# ML estimates (not calculations)

Q: What does ML-r2SCAN+rVV10 with HSE06 band edges give for the Ir_Mg defect in CdMg2Te3 (Cc) (remark: further charges may be stable)?
A: The ε(0/−1) − E_v is 1.64 eV.

Task: estimate the ML-r2SCAN+rVV10 with HSE06 band edges result for the W_Ta defect in TaAg3S4 (P-43m) (remark: further charges may be stable).
Answer: ε(0/−1) − E_v 2.44 eV

Task: estimate the ML-HSE06 result for the As_O defect in Br2O5 (Fdd2) (remark: further charges may be stable).
Answer: ε(0/−1) − E_v 2.80 eV

Q: What does ML-HSE06 give for the Cd_Sb defect in CdMg2Sb2 (P3m1) (remark: further charges may be stable)?
A: The ε(0/−1) − E_v is 0.39 eV.

Q: What does ML-HSE06 give for the P_Se defect in In2BiSe4 (P4/nnc) (remark: further charges may be stable)?
A: The ε(0/−1) − E_v is 0.59 eV.

Task: estimate the ML-HSE06 result for the N_S defect in SnGeS3 (C2/m) (remark: further charges may be stable).
Answer: ε(0/−1) − E_v 0.30 eV

Task: estimate the ML-r2SCAN with HSE06 band edges result for N on O's site in Pb2(BO3)Br (P321) (remark: further charges may be stable).
Answer: ε(0/−1) − E_v 1.57 eV

Task: estimate the ML-DD-RSH-CAM result for F on O's site in Ba7Zr(BO3)6 (R-3) (remark: further charges may be stable).
Answer: ε(0/−1) − E_v 6.64 eV

Q: What does ML-r2SCAN with HSE06 band edges give for the Li_Be defect in Be4CdO5 (I-4m2) (remark: further charges may be stable)?
A: The ε(0/−1) − E_v is 0.86 eV.

Q: What does ML-r2SCAN with HSE06 band edges give for the Si_N defect in Be2SrN2 (I4/mcm) (remark: further charges may be stable)?
A: The ε(0/−1) − E_v is 2.39 eV.

Q: What does ML-r2SCAN with HSE06 band edges give for the Al_Ti defect in Ti3Tb4O12 (P-1) (remark: further charges may be stable; 4f levels left out)?
A: The ε(0/−1) − E_v is 1.16 eV.

Task: estimate the ML-HSE06 result for the Se_F defect in BaAsF7 (P-1) (remark: further charges may be stable).
Answer: ε(0/−1) − E_v 4.23 eV

Q: What does ML-HSE06 give for the In_Se defect in ordered In0.875Ga0.125Se (R3m) (remark: further charges may be stable)?
A: The ε(0/−1) − E_v is 1.14 eV.

Task: estimate the ML-HSE06 result for the Mn_Ge defect in BaGeTeO6 (P312) (remark: further charges may be stable).
Answer: ε(0/−1) − E_v 3.21 eV

Task: estimate the ML-DD-RSH-CAM result for the N_O defect in VMgBiO5 (P2_1/c) (remark: further charges may be stable).
Answer: ε(0/−1) − E_v 2.53 eV

Task: estimate the ML-DD-RSH-CAM result for the Va_P defect in ordered ZnSn0.5Ge0.5P2 (Pmmn) (remark: further charges may be stable).
Answer: ε(0/−1) − E_v 0.78 eV

Task: estimate the ML-r2SCAN with HSE06 band edges result for the Sn_Sr defect in Sr6ScAlB6O18 (R-3) (remark: further charges may be stable).
Answer: ε(0/−1) − E_v 5.32 eV

Task: estimate the ML-HSE06 result for the Va_Sn defect in Sn2ZnS5 (Cmcm) (remark: further charges may be stable).
Answer: ε(0/−1) − E_v 1.30 eV

Q: What does ML-r2SCAN with HSE06 band edges give for the Si_N defect in AlZn2O2N (Cmc2_1) (remark: further charges may be stable)?
A: The ε(0/−1) − E_v is 2.80 eV.

Task: estimate the ML-DD-RSH-CAM result for Mn on Sc's site in AgScO2 (R-3m) (remark: further charges may be stable).
Answer: ε(0/−1) − E_v 2.31 eV

Q: What does ML-DD-RSH-CAM give for the Mg_Ga defect in ordered GaSb0.125As0.875 (F-43m) (remark: further charges may be stable)?
A: The ε(0/−1) − E_v is 0.01 eV.

Q: What does ML-r2SCAN with HSE06 band edges give for Zr on Lu's site in LuBiO3 (Pnma) (remark: further charges may be stable)?
A: The ε(0/−1) − E_v is 3.08 eV.

Q: What does ML-r2SCAN+rVV10 with HSE06 band edges give for the Va_Rb defect in RbSb (P2_1/c) (remark: further charges may be stable)?
A: The ε(0/−1) − E_v is 0.21 eV.

Task: estimate the ML-HSE06 result for the O_P defect in In2Sr3P4 (Pnnm) (remark: further charges may be stable).
Answer: ε(0/−1) − E_v 1.10 eV

Q: What does ML-DD-RSH-CAM give for the Va_In defect in In3Sc2YSe6 (C2/m) (remark: further charges may be stable)?
A: The ε(0/−1) − E_v is 0.00 eV.

Task: estimate the ML-HSE06 result for the Ti_Nb defect in NbLi4NaO5 (P-1) (remark: further charges may be stable).
Answer: ε(0/−1) − E_v 1.17 eV

Q: What does ML-HSE06 give for the F_O defect in MgGe2O5 (P-1) (remark: further charges may be stable)?
A: The ε(0/−1) − E_v is 4.37 eV.

Q: What does ML-DD-RSH-CAM give for the C_Bi defect in BiHSe2O6 (Cc) (remark: further charges may be stable)?
A: The ε(0/−1) − E_v is 3.16 eV.

Q: What does ML-r2SCAN with HSE06 band edges give for S on Si's site in HgSi2 (P21/c) (remark: further charges may be stable)?
A: The ε(0/−1) − E_v is 0.64 eV.

Q: What does ML-HSE06 give for Ce on Zn's site in CuZn3InS5 (P1) (remark: further charges may be stable)?
A: The ε(0/−1) − E_v is 2.41 eV.

Q: What does ML-r2SCAN with HSE06 band edges give for the C_O defect in Sr2SiO4 (P2_1/c) (remark: further charges may be stable)?
A: The ε(0/−1) − E_v is 3.59 eV.

Q: What does ML-HSE06 give for the N_H defect in C12H13CuN3O6 (P-1) (remark: further charges may be stable)?
A: The ε(0/−1) − E_v is 3.32 eV.